Rough figures, taken from calculations and perturbed at random

According to approximate HSE06, substitutional P on the Si sublattice paired with a H atom at an interstitial site in hafnon (HfSiO4) has a binding energy (positive if they attract) (P_Si(-1) + H_i(-1) → P_Si–H_i(-2)) of 0.2 eV.
According to approximate HSE06, one F atom in place of a host O atom immediately neighbouring Ge substituting for Al in α-Al2O3 [R-3c] has an energy released by the reaction F_O(+1) + Ge_Al(-1) → F_O–Ge_Al(0) of 1.57 eV.
According to approximate HSE06, Be at a site normally held by In paired with C occupying one P site at nearest-neighbour distance in zinc-blende InP has a charge-conserving binding energy for Be_In(-1) + C_P(-1) + h⁺ → Be_In–C_P(-1) of -0.34 eV.
According to approximate HSE06, Ge on Si's site next to interstitial Cl in c-Si has an energy released by the reaction Ge_Si(0) + Cl_i(0) → Ge_Si–Cl_i(0) of -0.16 eV.